Output of a DFT surrogate (not simulated directly):

[ML-r²SCAN+rVV10] orthorhombic TlCaScBr6 (C222, #21): hole eff. mass = 1.24 m_0
[ML-r²SCAN] rhombohedral WCo3P2 (R-3m, #166): formation energy = -0.35 eV per atom
[ML-r²SCAN] monoclinic Mg3In2S6 (C2, #5): high-frequency dielectric constant ε_∞ (r2SCAN) = 4.47
[ML-r²SCAN with HSE06 band edges] hexagonal CuScO2 (P6_3/mmc, #194), Zn_Sc (remark: further charges may be stable): (0/−1) charge transition level above the VBM = 0.52 eV
[ML-r²SCAN] monoclinic Li3Zr9Co3Sn3As8Pt6 (C2/c, #15): high-frequency dielectric constant ε_∞ (r2SCAN) = 19.4
[ML-HSE] monoclinic Zn2Sn2SbP3 (C2, #5): estimated E_g = 1.11 eV
[ML-r²SCAN] glassy Fe-B (36 at.% B, balance Fe) (remark: a learned potential made the glass): dens. = 7.03 g/cm³
[ML-HSE] rhombohedral TlNbO3 (R-3, #148): estimated E_g = 3.07 eV
[ML-r²SCAN] trigonal Sr3Mg2Cu2As4 (P-3m1, #164): static dielectric constant κ = 16.0
[ML-r²SCAN] KAg3S4 (P4/mmm): estimated E_g = 0.00 eV
[ML-r²SCAN+rVV10] amorphous Si48Ca37B15 oxynitride with 29% N (remark: a learned potential made the glass): dens. = 2.73 g/cm³
[ML-HSE06+SOC] GaAs1−xPx (x = 0.0625)/InxAl1−xAs (x = 0.3125) heterostructure, strained to InP (110) (remark: this method failed a lab check): valence-band offset (GaAs0.9375P0.0625 minus In0.3125Al0.6875As) = 0.42 eV
[ML-r²SCAN] cubic ScNi3C (Pm-3m, #221): estimated E_g = 0.00 eV
[ML-r²SCAN] NaIn7Nb8F48 (R-3): formation energy = -3.07 eV per atom
[ML-r²SCAN+rVV10] triclinic CdGaF5·7H2O (P-1, #2): hole eff. mass = 16.7 m_0
[ML-r²SCAN, quasi-harmonic to first order] monoclinic Ba3SrPt (C2/m, #12): direction-averaged linear expansion coefficient α_L(300 K) computed with the r2SCAN functional = 17.0 ppm/°C
[ML-r²SCAN+rVV10] Ti5CuSb3 (P63/mcm), (0001) surface: E_surf = 1.68 J/m2
[ML-r²SCAN] cubic Rh6AuCl (Pm-3m, #221), (111) face: work function Φ = 5.01 eV
[ML-r²SCAN+rVV10 with HSE06 band edges] BiCuS2(001)/CdGeP2(110) [I-42d] heterostructure: valence-band offset (BiCuS2 minus CdGeP2) = -0.40 eV
[ML-r²SCAN+rVV10] tetragonal Zr2O (I4_1/amd, #141), (100) face: E_surf = 1.90 J/m2
[ML-r²SCAN+rVV10] hexagonal KC7Bi3 (P6/m, #175): formation energy = -0.03 eV per atom
[ML-r²SCAN] orthorhombic Re4GaSnC2 (Pmmn, #59), V_Ga⁰, Ga-rich chemical potentials: formation energy E_f = 1.28 eV
[ML-r²SCAN] crystalline Pt3Tc gate on amorphous HfO2, interfacial oxygen 2 nm⁻² (remark: a learned potential made the glass): work of separation with slabs frozen at the interface geometry = 2.15 J/m2
[ML-r²SCAN] orthorhombic TaVO5 (Pnma, #62), v_V⁰, V-rich chemical potentials: formation energy E_f = 12.83 eV
[ML-r²SCAN] NaGaSe2 (I4/mcm), (110) surface: ionisation energy = 4.30 eV
[ML-r²SCAN+rVV10] Ga(010)–B-terminated CuAl2-structured Ta2B(001) interface (remark: this method failed a lab check): work of interfacial separation per unit area = 2.84 J/m2
[ML-optB86b-vdW] trigonal Pt2Po (P-3m1, #164): estimated E_g = 0.00 eV
[ML-HSE] strontium silicon lanthanum aluminum oxide glass (Si/(Sr+Si+La+Al) = 0.35, La/(Sr+Si+La+Al) = 0.15, Al/(Sr+Si+La+Al) = 0.14) (remark: a learned potential made the glass): estimated E_g including tail states = 5.33 eV
[ML-r²SCAN+rVV10] triclinic C12H8AgN3O5 (P-1, #2): m_e* = 5.7 m_0
[ML-r²SCAN] cubic Cs2KIrF6 (Fm-3m, #225): hole eff. mass = 25.9 m_0
[ML-r²SCAN] orthorhombic FeOs2O6 (Pnnm, #58): estimated E_g = 0.00 eV
[ML-r²SCAN] orthorhombic CaZrF6 (Cmme, #67): m_e* = 9.5 m_0